* amorphous Al63P37 oxynitride with 14% N: ML-DFT (r2SCAN) (remark: a learned potential made the glass) per-atom formation energy -2.68 eV atom⁻¹
* MgIr2O4 (space group Pnnm): ML-r²SCAN, quasi-harmonic to first order r²SCAN orientation-averaged coefficient of linear thermal expansion at room temperature 6.4 10⁻⁶/K
* Fe3Pd (space group Pm-3m), neutral Fe monovacancy, Fe-rich: ML-DFT (r2SCAN) formation enthalpy 1.33 eV
* MnTi2GeO6 (space group R3): ML-r²SCAN+U predicted VBM–CBM gap 1.68 eV
* Y4In2O9 (space group P21/c): ML-DFT (r2SCAN) bulk modulus B_0 138 GPa
* CaCr2P4 (space group Fddd): ML-DFT (r2SCAN) ω_p 1.84 eV
* Rh5Zr2 (space group C2/m), (101) surface: ML-DFT (r2SCAN) E_vac − E_F 4.37 eV
* (010)-oriented Ti4SrIn surface (space group Cmmm): ML-DFT (r2SCAN) E_vac − E_F 2.58 eV
* TlFe3W3O14 (space group P21), at 300 K: ML-r²SCAN+U isotopically pure lattice thermal conductivity 1.53 W/(m K)
* Sr5As2S2 (space group C2/m), S monovacancy: ML-DD-RSH-CAM (remark: further charges may be stable) (0/−1) acceptor level above the valence band 2.13 eV
* (010)-oriented ordered FrBr0.5Cl2.5 surface (space group P21/m): ML-DFT (r2SCAN) specific surface energy 0.10 J m-2
* junction between AgSbO3 and SrHf0.5Ge0.5O3, (001) orientation, at the in-plane lattice constant of KTa0.25Sb0.75O3: an ML model of a dielectric-dependent hybrid+SOC (remark: this method failed a lab check) conduction band offset E_c(SrHf0.5Ge0.5O3) − E_c(AgSbO3) 3.95 eV